According to ML-DFT (r2SCAN), tetragonal CaN2Ti [#122] has a clamped-ion permittivity ε∞ computed with the r2SCAN functional of 6.38.

At the ML-hybrid DFT (HSE06) level, trigonal BeCN2 [#165] shows an ε_inf of 3.71.

According to ML-DFT (r2SCAN), orthorhombic CaEu2F2O8P2 [#19] has an ε_inf of 3.43.

At the ML-HSE06, on the structure from r²SCAN+U level, tetragonal Co4IrO18Rh2Sb3Sc2 [#88] shows an ε_inf of 5.33.